Machine-learning estimates, not calculations

{"formula": "calcium fluoride (CaF2)", "sg": "Fm-3m, no. 225", "case": "C_F-Si_Ca complex", "xc": "ML-estimated hybrid DFT (HSE06)", "remark": "shallow levels aren't counted", "(1+/2+) defect level above the top of the valence band [eV]": 4.02}
{"formula": "HfZrO4", "sg": "Pc", "case": "B on Zr's site next to Mn on Hf's site, an ordered alloy", "xc": "estimated hybrid DFT (HSE06)", "binding energy of the complex ((B_Zr–Mn_Hf) (q = -3) formed from B_Zr (q = -1) + Mn_Hf (q = -2), isolated defects minus complex) [eV]": 0.02}
{"formula": "m-hafnium oxide", "case": "B_Hf-Sr_Hf complex", "xc": "ML-predicted hybrid DFT (HSE06)", "binding energy of the complex ((B_Hf–Sr_Hf) (q = -1) formed from B_Hf (q = -1) + Sr_Hf (q = 0), isolated defects minus complex) [eV]": 2.15}
{"formula": "alpha-alumina", "sg": "R-3c, no. 167", "case": "Ca_Al-Zn_Al complex", "xc": "ML-predicted hybrid DFT (HSE06)", "binding energy of the complex (Fermi level at the conduction band minimum, isolated defects minus complex) [eV]": -0.44}
{"formula": "aluminum nitride (AlN)", "case": "Ta_Al-Zn_Al complex", "xc": "ML-predicted hybrid DFT (HSE06)", "binding energy of the complex (neutral pair from neutral constituents, isolated defects minus complex) [eV]": 4.17}
{"formula": "titanium dioxide (TiO2)", "sg": "P42/mnm, no. 136", "case": "Ge_i migration, rutile, net charge 0", "xc": "ML-predicted DFT (r2SCAN)", "migration barrier [eV]": 0.85}
{"formula": "4H-silicon carbide", "sg": "P63mc, no. 186", "case": "Mg_Si-N_i complex", "xc": "ML-estimated hybrid DFT (HSE06)", "binding energy of the complex ((Mg_Si–N_i) (q = +1) formed from Mg_Si (q = 0) + N_i (q = +1), isolated defects minus complex) [eV]": 2}
{"formula": "bixbyite In2O3", "sg": "Ia-3", "case": "Ge on In's site next to interstitial vanadium (V, which isn't a vacancy)", "xc": "estimated hybrid DFT (HSE06)", "binding energy of the complex ((Ge_In–vanadium_i) (q = +2) formed from Ge_In (q = +1) + vanadium_i (q = +1), isolated defects minus complex) [eV]": 0.1}
{"formula": "hexagonal lanthanum oxide", "case": "C_La-N_O complex", "xc": "ML-estimated hybrid DFT (HSE06)", "remark": "shallow levels aren't counted", "(2−/0) defect level above the top of the valence band [eV]": 4.1}
{"formula": "alpha-quartz SiO2", "sg": "P3221", "case": "K on Si's site next to interstitial Be", "xc": "ML-predicted hybrid DFT (HSE06)", "remark": "shallow levels aren't counted", "(3−/1−) defect level above the top of the valence band [eV]": 6.52}
{"formula": "fluorite ceria", "case": "Nb_Ce-K_i complex", "xc": "ML-hybrid DFT (HSE06)", "binding energy of the complex ((Nb_Ce–K_i) (q = +1) formed from Nb_Ce (q = 0) + K_i (q = +1), isolated defects minus complex) [eV]": 0.4}
{"formula": "sphalerite (zinc sulfide)", "case": "Al_Zn-Sn_Zn complex", "xc": "ML-hybrid DFT (HSE06)", "remark": "shallow levels aren't counted", "(1−/1+) defect level above the top of the valence band [eV]": 2.95}